Machine-learning estimates, not calculations

{"formula": "trigonal Ni2In3(01-11) on a D0a TaNi3(100) substrate", "xc": "surrogate r2SCAN+rVV10", "work of separation [J/m²]": 2.98}
{"formula": "Im-3m Ta(100) on P-3m1 CaCd2As2(10-11)", "xc": "surrogate r2SCAN+rVV10", "remark": "this method failed a lab check: work of separation", "work of separation [J/m²]": 2.19}
{"formula": "Fm-3m Na2Se(111) on Fd-3m CoAl2O4(100)", "xc": "surrogate r2SCAN+rVV10", "work of separation [J/m²]": 0.92}
{"formula": "Cmcm TiSi2(010) on Im-3m V(110)", "xc": "surrogate r2SCAN+rVV10", "work of separation [J/m²]": 5.1}
{"formula": "Cm ScAl3N4(010) [wurtzite (11-20)] on R-3c InF3(01-12)", "xc": "surrogate r2SCAN+rVV10", "work of separation [J/m²]": 2.66}
{"formula": "monoclinic As2Te3(100) on a rhombohedral InSe(0001) substrate", "xc": "surrogate r2SCAN+rVV10", "work of separation [J/m²]": 0.17}
{"formula": "tetragonal TlInSe2(211) on a tetragonal GeO2(110) substrate", "xc": "surrogate r2SCAN+rVV10", "work of separation [J/m²]": 0.64}
{"formula": "CrB-type NiB(110) on a cubic Ge(111) substrate", "xc": "surrogate r2SCAN+rVV10", "remark": "this method failed a lab check: work of separation", "work of separation [J/m²]": 2.35}
{"formula": "rutile IrO2(101) on a trigonal Ta2C(0001) substrate", "xc": "surrogate r2SCAN+rVV10", "work of separation [J/m²]": 5.88}
{"formula": "R-3m LiPb(01-12) on Pm-3m YPd3(111)", "xc": "surrogate r2SCAN+rVV10", "work of separation [J/m²]": 1.88}
{"formula": "Pb(111) on a Si-ended Mo3Si(110) substrate", "xc": "surrogate r2SCAN+rVV10", "remark": "this method has passed no lab check, and failed one on pairs that react", "work of separation [J/m²]": 1.28}
{"formula": "CuPd(110) on Sn-ended Ti2SnC(0001) (211 MAX structure)", "xc": "surrogate r2SCAN+rVV10", "remark": "this method has passed no lab check, and failed one on pairs that react", "work of separation [J/m²]": 2.98}